amorphous Ti0.8Mg0.2O1.8 on SiGe by ML-r2SCAN with hybrid band edges (remark: a learned potential made the glass; this method failed a lab check) => electron barrier 0.66 eV
Si3Ge/Y0.6Nb0.4O1.16N0.5 interface by ML-r2SCAN with hybrid band edges (remark: a learned potential made the glass; this method failed a lab check) => electron barrier 0.83 eV